Formula; Symmetry; Theory; Absorption cross section per unit volume of a small sphere in water from 700 to 1350 nm [μm²/μm³]
monoclinic In20La4Ni11; C2/m, no. 12; ML-DFT (r2SCAN); 4.99
orthorhombic AgCNb2Rh; Pmmn, no. 59; ML-DFT (r2SCAN); 4.84
orthorhombic In2NiPd15Ti3; Pmmm, no. 47; ML-DFT (r2SCAN); 2.78
tetragonal Be3Co4V; P4/mmm, no. 123; ML-DFT (r2SCAN); 3.31
orthorhombic PtS2Zn5; Cmcm, no. 63; ML-DFT (r2SCAN); 5.73
tetragonal Au3Pt; P4/mmm, no. 123; ML-DFT (r2SCAN); 4.54
cubic AsOTi3; Pm-3m, no. 221; ML-DFT (r2SCAN); 4.53
Ta7ZnCrNi42Ir9; I-4m2; ML-DFT (r2SCAN); 3.17
hexagonal Ag15Zn4; P-62c, no. 190; ML-DFT (r2SCAN); 1.07
YMnPt4Ge2; P-6m2; ML-DFT (r2SCAN); 5.90
rhombohedral Cu5Sb2; R-3m, no. 166; ML-DFT (r2SCAN); 5.30
Ta2CBi; R-3m; ML-DFT (r2SCAN); 4.11
hexagonal Ag3Ba2Ga9La10Sr18; P6/mmm, no. 191; ML-DFT (r2SCAN); 5.98
trigonal Ag28Cu7Pd; P-31m, no. 162; ML-DFT (r2SCAN); 0.682
VNiPt2; Pbam; ML-DFT (r2SCAN); 2.83
LaCu10Zn2; Fmmm; ML-DFT (r2SCAN); 2.95
tetragonal CuRh2Sb; I4/mmm, no. 139; ML-DFT (r2SCAN); 6.52
rhombohedral Ga4Rh3; R-3, no. 148; ML-DFT (r2SCAN); 6.05
cubic Cu3Te4; Fd-3m, no. 227; ML-DFT (r2SCAN); 4.54
tetragonal Al4Ca2RhZn3; P-4m2, no. 115; ML-DFT (r2SCAN); 4.61
VIr2Au; P4/mmm; ML-DFT (r2SCAN); 2.82
tetragonal Al6Ca2CoFe; I4/mcm, no. 140; ML-DFT (r2SCAN); 4.48
Sr2Pd3Si2; C2/m; ML-DFT (r2SCAN); 6.39
Mg5Au2Al; C2/m; ML-DFT (r2SCAN); 2.45
orthorhombic Au6InTi; Pmm2, no. 25; ML-DFT (r2SCAN); 4.11
Y5Co6Ge4N4; C2; ML-DFT (r2SCAN); 5.33
orthorhombic In2Pt3Ta3; Immm, no. 71; ML-DFT (r2SCAN); 4.48
Gd9Zr2Co9Ge16; Cmce; ML-DFT (r2SCAN); 5.22
orthorhombic Ca2RhSi3; Fmmm, no. 69; ML-DFT (r2SCAN); 7.33
ZrPtAu; I4mm; ML-DFT (r2SCAN); 5.40
tetragonal Au2SbY; I4/mmm, no. 139; ML-DFT (r2SCAN); 4.28
Zn2Sn3Pt7; P2/m; ML-DFT (r2SCAN); 4.70